Machine-learning estimates, not calculations

crystal; symmetry; system; theory; remark; result
hexagonal lanthanum(III) oxide; -; defect pair of a C substitutional on La and a C substitutional on La; ML-estimated hybrid DFT (HSE06); shallow levels aren't counted; transition level ε(3+/2+) measured from the VBM 0.75 eV
monoclinic HfO2; P21/c; Ba on Hf's site next to C on Hf's site; ML-predicted hybrid DFT (HSE06); shallow levels aren't counted; transition level ε(2-/4-) measured from the VBM 4.74 eV
beta-Ga2O3; C2/m; Mo on Ga's site next to interstitial Cu; ML-predicted hybrid DFT (HSE06); shallow levels aren't counted; transition level ε(4+/3+) measured from the VBM 1.34 eV
bixbyite indium sesquioxide; -; defect pair of a C substitutional on O and an interstitial N atom; estimated hybrid DFT (HSE06); shallow levels aren't counted; transition level ε(3+/+) measured from the VBM 2.57 eV
hexagonal gallium(III) nitride; -; defect pair of a Mo substitutional on Ga and an Y substitutional on Ga; surrogate hybrid DFT (HSE06); shallow levels aren't counted; transition level ε(2+/+) measured from the VBM 1.54 eV
3C-carborundum; F-43m; defect pair of a B substitutional on C and an O substitutional on Si; ML-hybrid DFT (HSE06); shallow levels aren't counted; transition level ε(+/0) measured from the VBM 1.45 eV
rutile stannic oxide; P4_2/mnm; defect pair of a Se substitutional on O and a Zn substitutional on Sn; ML-estimated hybrid DFT (HSE06); shallow levels aren't counted; transition level ε(5+/4+) measured from the VBM 0.04 eV
alpha-beryllia; -; defect pair of a Li substitutional on Be and a Be-site vacancy; surrogate hybrid DFT (HSE06); shallow levels aren't counted; transition level ε(-/2-) measured from the VBM 2.61 eV
α-aluminium oxide; R-3c; defect pair of a Cd substitutional on Al and a Fe substitutional on Al; surrogate hybrid DFT (HSE06); shallow levels aren't counted; transition level ε(-/2-) measured from the VBM 4.77 eV
wurtzite zinc(II) oxide; -; defect pair of an As substitutional on O and an interstitial Li atom; ML-predicted hybrid DFT (HSE06); shallow levels aren't counted; transition level ε(+/0) measured from the VBM 1.07 eV
α-quartz silicon dioxide; P3_221; defect pair of a Be substitutional on Si and a Nb substitutional on Si; ML-predicted hybrid DFT (HSE06); shallow levels aren't counted; transition level ε(+/0) measured from the VBM 1.26 eV
monoclinic zirconium oxide; -; defect pair of a Cd substitutional on Zr and a W substitutional on Zr; ML-hybrid DFT (HSE06); shallow levels aren't counted; transition level ε(0/-) measured from the VBM 3.41 eV
ceria (cerium(IV) oxide); Fm-3m; defect pair of an Al substitutional on Ce and an O-site vacancy; surrogate hybrid DFT (HSE06); shallow levels aren't counted; transition level ε(+/0) measured from the VBM 3.03 eV
CuAu-I ordered In0.5Ga0.5As; P-4m2; defect pair of an In-site vacancy and an In-site vacancy, ordered arrangement of the alloy atoms; estimated hybrid DFT (HSE06); shallow levels aren't counted; transition level ε(-/2-) measured from the VBM 0.53 eV
zinc-blende gallium(III) arsenide; -; defect pair of a Nb substitutional on Ga and an interstitial F atom; surrogate hybrid DFT (HSE06); shallow levels aren't counted; transition level ε(+/0) measured from the VBM 0.73 eV
h-boron nitride; -; defect pair of a Hf substitutional on B and a Mn substitutional on B; ML-hybrid DFT (HSE06); shallow levels aren't counted; transition level ε(2+/+) measured from the VBM 0.61 eV
rhombohedral LaAlO3; R-3c; Y on La's site next to interstitial C; surrogate hybrid DFT (HSE06); shallow levels aren't counted; transition level ε(4+/+) measured from the VBM 2.36 eV
rutile germanium oxide; -; defect pair of an I substitutional on O and a W substitutional on Ge; estimated hybrid DFT (HSE06); shallow levels aren't counted; transition level ε(+/0) measured from the VBM 3.74 eV
diamond cubic elemental silicon; -; defect pair of an interstitial Ni atom and an interstitial vanadium atom; estimated hybrid DFT (HSE06); shallow levels aren't counted; transition level ε(2+/+) measured from the VBM 0.29 eV